Rough figures, taken from calculations and perturbed at random

compound, space group, case, theory, remark, result
m-HfO2, -, one In atom in place of a host Hf atom adjacent to one Zr atom in place of a host Hf atom, approximate HSE06, -, binding energy (positive if they attract) (In_Hf(-1) + Zr_Hf(0) → In_Hf–Zr_Hf(-1)) 0.03 eV
rutile TiO2, -, Al in place of one Ti atom paired with a H atom at an interstitial site, approximate HSE06, sensitive to the host's soft mode, complex binding energy with E_F at the host's own trapped electron's level 0.21 eV
wurtzite ZnO, -, Sn at a site normally held by Zn with the N-on-O substitution as its nearest neighbour, approximate HSE06, -, binding energy associated with N_O(-1) + Sn_Zn(+2) → N_O–Sn_Zn(+1) 1.95 eV
zircon-type HfSiO4, -, 1NN complex of a single F atom replacing O with N on the O sublattice, approximate HSE06, -, energy released by the reaction F_O(+1) + N_O(+1) → F_O–N_O(+2) -0.71 eV
α-Al2O3, -, Cu_i interstitial beside N substituting for O, approximate HSE06, -, charge-conserving binding energy for N_O(0) + Cu_i(+1) → N_O–Cu_i(+1) 1.68 eV
wurtzite GaN, P63mc, one Zn atom in place of a host Ga atom and a single C atom replacing N on neighbouring sites, approximate HSE06, -, E_B (neutral) 1.05 eV
low quartz (SiO2), -, complex of the C_O substitutional defect and Ga on the Si sublattice at nearest-neighbour separation, approximate HSE06, C_O–Ga_Si can rearrange into a lower defect, fixed-charge binding energy (q = 0) 2.64 eV
argutite (GeO2), -, Al_Ge substitution next to As replacing a Ge atom, approximate HSE06, at or just beyond a band edge in HSE06, thermodynamic 0/-2 level above the valence band 4.08 eV
orthorhombic Si2N2O, -, N on O's site next to O on N's site, approximate HSE06, -, binding energy for N_O(-1) + O_N(+1) → N_O–O_N(0) 1.05 eV
C-type Y2O3, -, nearest-neighbor pair of Ge replacing an Y atom and F in place of one O atom, approximate HSE06, -, transition level for -1/-2 relative to the VBM 4.19 eV
c-Si, -, empty Si lattice site directly beside the Ge-on-Si substitution, approximate HSE06, -, ε(+1/0) referenced to the valence band edge 0.07 eV
InGaZnO4, P2/m, "N_O-Zn_Ga pair, an ordered alloy", approximate HSE06, the host may rearrange around N_O–Zn_Ga(+2); the host may rearrange around N_O(+3); N_O(+3) may not be converged, binding energy (positive if they attract) (N_O(+3) + Zn_Ga(-1) → N_O–Zn_Ga(+2)) 2.21 eV
Ir, Fm-3m, "platinum migration by the vacancy mechanism, fcc, on Ir's site, paired with a vacancy of Ir", approximate r2SCAN, -, kinetic barrier to long-range diffusion (in all three dimensions) 2.39 eV
ZnTe, -, "interstitially diffusing Ru carrying total charge 0, zinc-blende, unpaired electrons: 2", approximate r2SCAN, "The search reached its limit of time before it had tried every likely hop, so a lower path is likelier than usual", kinetic barrier to long-range diffusion (in all three dimensions) 1 eV
4H-SiC, -, B on Si's site next to P on Si's site, approximate HSE06, -, neutral binding energy 3.13 eV
β-Ga2O3, -, one Be atom in place of a host Ga atom with a single Ga vacancy as its nearest neighbour, approximate HSE06, Be_Ga–v_Ga(-4) may not be converged; Be_Ga–v_Ga can rearrange into a lower defect; v_Ga can rearrange into a lower defect, "complex binding energy, Be_Ga(-1) + v_Ga(-3) → Be_Ga–v_Ga(-4) -1.33 eV"
LaAlO3, -, "interstitial Ta atoms carrying total charge +2, rhombohedral, unpaired electrons: 1", approximate r2SCAN, -, rate-limiting migration barrier (in all three dimensions) 1.64 eV
"In0.5Ga0.5As, with In and Ga in alternate (001) planes (the real alloy is mostly random)", -, single Zn atom replacing Ga in the first coordination shell of substitutional Be on the Ga site, approximate HSE06, -, binding energy (positive if they attract) (Be_Ga(-1) + Zn_Ga(-1) → Be_Ga–Zn_Ga(-2)) 0.2 eV
zinc-blende GaAs, -, As vacancy beside a B atom occupying a Ga site, approximate HSE06, the host may rearrange around B_Ga–v_As(-1); B_Ga–v_As can rearrange into a lower defect; v_As can rearrange into a lower defect, "complex binding energy, B_Ga(0) + v_As(-1) → B_Ga–v_As(-1) -0.11 eV"
Sc2O3, Ia-3, "vacancy-assisted N on O sites (with V_O) carrying total charge +1, bixbyite", approximate HSE06, -, rate-limiting migration barrier (in all three dimensions) 1.35 eV
BAs, F-43m, "Ti atom at an interstitial site in charge state 0, zinc-blende, unpaired electrons: 2", approximate HSE06, -, long-range migration barrier (in all three dimensions) 2.64 eV
AlN, P63mc, "sulfur migration by the interstitial mechanism, wurtzite, charge 0", approximate r2SCAN, -, migration enthalpy (in all three dimensions) 1.28 eV
monoclinic ZrO2, -, C in place of one O atom next to Si substituting for Zr, approximate HSE06, the host may rearrange around C_O(+4), binding energy (attraction positive) for C_O(+4) + Si_Zr(0) → C_O–Si_Zr(+4) 3.1 eV
SnO, P4/nmm, "Mg_int^+2, tetragonal", approximate r2SCAN, "r2SCAN's barrier changed by +0.50 eV from the smaller supercell to the larger, so it may not be converged in the cell's size", hopping barrier for long-range diffusion (in all three dimensions) 1.41 eV